Crystal & Method & Remark & Barrier height for holes going from the first layer to the second layer [eV] \\
\hline
In0.25Ga0.75Sb/In0.375Ga0.625As0.375Sb0.625 on In0.5625Al0.4375P(001) & ML-HSE06 with spin–orbit coupling & this method failed a lab check & 0.30 \\
GaAs/In$_{0.3125}$Ga$_{0.6875}$As$_{0.3125}$P$_{0.6875}$ heterojunction on a (001) In$_{0.0625}$Ga$_{0.9375}$As substrate & ML-HSE06 with spin–orbit coupling & this method failed a lab check & 0.26 \\
In$_{0.125}$Ga$_{0.875}$As$_{0.6875}$Sb$_{0.3125}$/MgS heterojunction on a (001) InP substrate & ML-HSE06 with spin–orbit coupling & this method failed a lab check & 2.47 \\
In$_{0.375}$Ga$_{0.625}$As$_{0.125}$Sb$_{0.875}$/In$_{0.5}$Ga$_{0.5}$As$_{0.5625}$Sb$_{0.4375}$ heterojunction on a (001) GaSb substrate & ML-HSE06 with spin–orbit coupling & this method failed a lab check & 0.29 \\
Al$_{0.1875}$Ga$_{0.8125}$As$_{0.8125}$Sb$_{0.1875}$/Al$_{0.875}$Ga$_{0.125}$As heterojunction on a (001) GaAs substrate & ML-HSE06 with spin–orbit coupling & this method failed a lab check & 0.72 \\
ZnS$_{0.25}$Se$_{0.6875}$Te$_{0.0625}$/GaP$_{0.625}$Sb$_{0.375}$ heterojunction on a (001) GaAs substrate & ML-HSE06 with spin–orbit coupling & this method failed a lab check & -1.11 \\
GaAs/GaAs heterojunction on a (001) In$_{0.125}$Ga$_{0.875}$As substrate & ML-HSE06 with spin–orbit coupling & this method failed a lab check & 0.00 \\
CdSe$_{0.875}$Te$_{0.125}$/Zn$_{0.1875}$Cd$_{0.0625}$Mg$_{0.75}$Te heterojunction on a (110) CdTe substrate & ML-HSE06 with spin–orbit coupling & this method failed a lab check & 0.06 \\
AlAs$_{0.875}$Sb$_{0.125}$/Hg$_{0.5}$Zn$_{0.1875}$Cd$_{0.3125}$Se heterojunction on a (001) GaAs substrate & ML-HSE06 with spin–orbit coupling & this method failed a lab check & 0.09 \\
Ge/In$_{0.9375}$Ga$_{0.0625}$P heterojunction on a (110) Hg$_{0.1875}$Mg$_{0.8125}$Se substrate & ML-HSE06 with spin–orbit coupling & this method failed a lab check & 1.02 \\
In$_{0.5625}$Ga$_{0.4375}$As$_{0.5625}$P$_{0.4375}$/AlSb heterojunction on a (001) InAs$_{0.6875}$Sb$_{0.3125}$ substrate & ML-HSE06 with spin–orbit coupling & this method failed a lab check & 0.02 \\
GaAs/Si$_{0.46875}$Ge$_{0.53125}$ heterojunction on a (110) Si substrate & ML-HSE06 with spin–orbit coupling & this method failed a lab check & -0.05 \\
CdSe/In$_{0.8125}$Ga$_{0.1875}$P$_{0.75}$Sb$_{0.25}$ heterojunction on a (001) Zn$_{0.375}$Cd$_{0.625}$Se substrate & ML-HSE06 with spin–orbit coupling & this method failed a lab check & -0.79 \\
MgSe$_{0.8125}$Te$_{0.1875}$/Cd$_{0.25}$Mg$_{0.75}$S$_{0.1875}$Te$_{0.8125}$ heterojunction on a (001) Zn$_{0.625}$Cd$_{0.375}$Te substrate & ML-HSE06 with spin–orbit coupling & this method failed a lab check & -0.60 \\
In$_{0.375}$Ga$_{0.625}$As/In$_{0.75}$Ga$_{0.25}$As heterojunction on a (001) InP substrate & ML-HSE06 with spin–orbit coupling & this method failed a lab check & -0.02 \\
In$_{0.6875}$Ga$_{0.3125}$As/In$_{0.3125}$Ga$_{0.6875}$As heterojunction on a (110) GaAs substrate & ML-HSE06 with spin–orbit coupling & this method failed a lab check & 0.14 \\
ZnSe$_{0.6875}$Te$_{0.3125}$/Al$_{0.875}$Ga$_{0.125}$As$_{0.625}$Sb$_{0.375}$ heterojunction on a (001) GaAs substrate & ML-HSE06 with spin–orbit coupling & this method failed a lab check & -0.61 \\
GaAs/Al0.9375Ga0.0625As0.0625P0.9375 on GaAs(001) & ML-HSE06 with spin–orbit coupling & this method failed a lab check & 0.84 \\
GaAs$_{0.0625}$Sb$_{0.9375}$/AlSb heterojunction on a (001) In$_{0.81}$Al$_{0.19}$As substrate & ML-HSE06 with spin–orbit coupling & this method failed a lab check & 0.40 \\
ZnO/In$_{0.375}$Al$_{0.5}$Ga$_{0.125}$N heterojunction on a (10−10) ZnO substrate & ML-HSE06 with spin–orbit coupling & this method failed a lab check & -0.02 \\
In$_{0.8125}$Al$_{0.1875}$As$_{0.625}$P$_{0.375}$/Cd$_{0.3125}$Mg$_{0.6875}$S heterojunction on a (110) InP substrate & ML-HSE06 with spin–orbit coupling & this method failed a lab check & 1.77 \\
Hg$_{0.6875}$Cd$_{0.0625}$Mg$_{0.25}$S$_{0.875}$Se$_{0.125}$/Al$_{0.0625}$Ga$_{0.9375}$As heterojunction on a (001) InP substrate & ML-HSE06 with spin–orbit coupling & this method failed a lab check & -0.96 \\
Hg$_{0.0625}$Zn$_{0.625}$Cd$_{0.3125}$S/Al$_{0.3125}$Ga$_{0.6875}$As$_{0.625}$P$_{0.25}$Sb$_{0.125}$ heterojunction on a (110) GaAs substrate & ML-HSE06 with spin–orbit coupling & this method failed a lab check & -1.41 \\
GaAs/Zn0.375Cd0.625S0.9375Se0.0625 on GaAs(001) & ML-HSE06 with spin–orbit coupling & this method failed a lab check & 1.38 \\
In$_{0.625}$Al$_{0.375}$As/AlAs$_{0.8125}$Sb$_{0.1875}$ heterojunction on a (001) GaSb substrate & ML-HSE06 with spin–orbit coupling & this method failed a lab check & -0.04 \\
In0.3125Ga0.6875As0.4375P0.5625/GaAs0.8125P0.1875 on Zn0.25Mg0.75S(001) & ML-HSE06 with spin–orbit coupling & this method failed a lab check & -0.11 \\
In$_{0.0625}$Al$_{0.0625}$Ga$_{0.875}$N/In$_{0.0625}$Ga$_{0.9375}$N heterojunction on a (0001) ZnO substrate & ML-HSE06 with spin–orbit coupling & this method failed a lab check & -0.05 \\
GaAs$_{0.875}$P$_{0.125}$/MgS$_{0.3125}$Se$_{0.4375}$Te$_{0.25}$ heterojunction on a (110) GaAs substrate & ML-HSE06 with spin–orbit coupling & this method failed a lab check & 1.04 \\
AlAs$_{0.0625}$P$_{0.9375}$/GaP heterojunction on a (001) GaAs substrate & ML-HSE06 with spin–orbit coupling & this method failed a lab check & -0.59 \\
In$_{0.3125}$Al$_{0.375}$Ga$_{0.3125}$N/In$_{0.25}$Al$_{0.3125}$Ga$_{0.4375}$N heterojunction on a (0001) Al$_{0.75}$Ga$_{0.25}$N substrate & ML-HSE06 with spin–orbit coupling & this method failed a lab check & 0.07 \\
In$_{0.125}$Al$_{0.875}$P/Si$_{0.5}$Ge$_{0.5}$ heterojunction on a (001) Ge substrate & ML-HSE06 with spin–orbit coupling & this method failed a lab check & -1.04 \\
In$_{0.1875}$Al$_{0.125}$Ga$_{0.6875}$P/Al$_{0.8125}$Ga$_{0.1875}$As heterojunction on a (001) GaAs substrate & ML-HSE06 with spin–orbit coupling & this method failed a lab check & 0.02 \\